A fitted model's guesses for real and hypothetical materials (not simulated directly):

According to ML-r2SCAN+rVV10, trigonal Cu12Cs3HI10Br4 [P-3m1, #164] has an enthalpy of formation of -0.53 eV per atom. At the ML-r²SCAN level, tetragonal Tb4AsS4 [I4/m, #87] shows an enthalpy of formation of -2.23 eV per atom. At the ML-r2SCAN+rVV10 level, Ni2PtSe6 [C2/m] shows an enthalpy of formation of -0.35 eV per atom. At the ML-r²SCAN level, hexagonal Mn6NbTi2Sc3 [P63/mmc, #194] shows an enthalpy of formation of -0.09 eV per atom.